A fitted model's guesses for real and hypothetical materials (not simulated directly):

We ran ML-r2SCAN+rVV10 on As4Ru [#15] and found that its bulk modulus B0 is 123 GPa.

When CuMg3O9Sb2 [#11] (evaluated at temperature T = 300 K) is calculated with ML-r2SCAN+U, the isotopically pure lattice thermal conductivity is 8.5 W m-1 K-1.

When the In0.4375Al0.5625As0.75Sb0.25–Hg0.0625Zn0.9375Te heterointerface grown on InAs0.9375Sb0.0625(110) is calculated with ML-HSE06+SOC (remark: this method failed a lab check), the VBM of In0.4375Al0.5625As0.75Sb0.25 relative to Hg0.0625Zn0.9375Te is 0.13 eV.

We ran ML-r²SCAN on Ca and C on each other's sites in CaC2O5 [P-1] (charge: 0) and found that its energy cost of swapping two nearby atoms is 4.83 eV.